Estimates from a network trained on simulations for possibly hypothetical materials (not first-principles results):

crystal  theory  remark  electron barrier [eV]
PdTe2(0001)/Cu2ZnGeSe4(101) Schottky contact  ML-r2SCAN+rVV10 with HSE06 band edges  this method failed a lab check  0.22